# Output of a DFT surrogate for materials that may not exist (not first-principles results)

We ran ML-DFT (r2SCAN) on rhombohedral Dy2AuZn16 (R3m) and found that its Drude plasma frequency is 4.0 eV.
When rhombohedral Y8Si3AsTe4 (R-3m) is calculated with ML-r2SCAN+rVV10, the Drude plasma frequency is 2.8 eV.
When monoclinic FePtP6 (C2/m) is calculated with ML-DFT (r2SCAN), the Drude plasma frequency is 0.6 eV.
When orthorhombic La5SeS4 (Immm) is calculated with ML-r2SCAN+rVV10, the Drude plasma frequency is 5.2 eV.
When orthorhombic Ba5Sr4Ag3Ir (Fmmm) is calculated with ML-DFT (r2SCAN), the Drude plasma frequency is 2.1 eV.
We ran ML-DFT (r2SCAN) on hexagonal Y3IrPdAgIn3 (P-6) and found that its Drude plasma frequency is 3.7 eV.
When tetragonal Dy7YSn4Se4 (I-4) is calculated with ML-DFT (r2SCAN), the plasma energy ħω_p (r2SCAN) is 2.0 eV.
When monoclinic Sc5NbSi4 (C2/m) is calculated with ML-DFT (r2SCAN), the Drude plasma frequency is 1.9 eV.